compound  symmetry  case  theory  remark  result
LaHgGd3S7  P6_3  -  ML-r2SCAN  -  mh 1.31 m0
non-crystalline La2O3-Al2O3-Ga2O3 (molar ratio 68:23:9)  -  -  ML-r2SCAN  a learned potential made the glass  predicted Eg including tail states 3.91 eV
BeGeSb2  I-42d  -  ML-r2SCAN and r2SCAN+rVV10  -  static dielectric constant ε0 14.5
β-AlIn0.5Ga0.5O3/β-Al0.5Lu1.5O3 heterojunction, strained to β-AlIn0.25Ga0.75O3 (010)  -  -  an ML model of a dielectric-dependent hybrid + spin-orbit coupling  this method failed a lab check  conduction band lineup (β-Al0.5Lu1.5O3 measured from β-AlIn0.5Ga0.5O3) 1.89 eV
BaCuSF  P4/nmm  Mg on Cu's site  ML-r2SCAN with HSE06 band edges  further charges may be stable  (+1/0) thermodynamic transition level above the valence band edge 2.54 eV
Ba3In2O5F2  I4/mmm  (001) surface  ML-r2SCAN  -  ionization potential 3.45 eV
amorphous Al67Sr25Si8 oxide  -  -  ML-r2SCAN  a learned potential made the glass  formation energy -3.18 eV per atom
Ba7SiN6  Pbcn  -  ML-r2SCAN  -  static dielectric constant ε0 30.0
non-crystalline SnO2–Ga2O3–HfO2 (71.1 mol% SnO2, 20.5 mol% Ga2O3, 8.4 mol% HfO2)  -  -  ML-r2SCAN+rVV10  a learned potential made the glass  mass density 6.46 g cm⁻³
Pt2Ti3  P4/mmm  -  ML-r2SCAN  -  B0 181 GPa
TlSbH2I8  P-1  -  ML-r2SCAN+rVV10  -  mh 1.20 m0
Mo3B  Pnma  (100)-oriented surface  ML-r2SCAN+rVV10  -  vacuum work function 4.30 eV